In2TiWB4O6N4 in P312 by ML-r²SCAN → electron effective mass m* 1.8 mₑ
CaLu2O4 in Cmcm by ML-r²SCAN → shear modulus 71 GPa
Bi2SeO2 in R3m by ML-r2SCAN+rVV10 → isotopically pure average lattice thermal conductivity at 300 K (r2SCAN, BTE) 1.7 W m-1 K-1
Ba2ZnMoO6 in Pmc2_1 by ML-r²SCAN → electron effective mass m* 2.1 mₑ
Y5MgAl3 in P6_3/mcm, (10-12) facet by ML-r²SCAN → surface energy per unit area 1.2 J m⁻²
C2/m AlWO4(20-1)/P-3m1 ZrSe2(0001) by ML-r2SCAN+rVV10 (remark: this method failed a lab check) → work per unit area to separate the interface into two free surfaces 0.3 J m⁻²
niobium in hexagonal close-packed cobalt at 900 K by ML-r²SCAN → grain boundary segregation free energy -0.5 eV
Au(111) coating on MgF2(101) by ML-r2SCAN+rVV10 with HSE06 band edges → Φ_Bn 4.0 eV
Ta3Be2GaC in Fd-3m by ML-r²SCAN → shear modulus 145 GPa
Ba0.5Pb0.5Hf0.25Ge0.75O3/KTaO3 on LaAlO3(001) by an ML model of a dielectric-dependent hybrid+SOC (remark: this method failed a lab check) → CBO (KTaO3 − Ba0.5Pb0.5Hf0.25Ge0.75O3) -0.4 eV
Co with Ga in solid solution (800 K) by ML-r²SCAN → grain boundary segregation free energy -0.2 eV
LaPt2As2 in P4/nmm, (112) facet by an ML model of the study of adsorption in HSE06+D4 (starting from r2SCAN's structures) → energy of adsorption of HCOO from the D4-corrected HSE06 hybrid functional -2.2 eV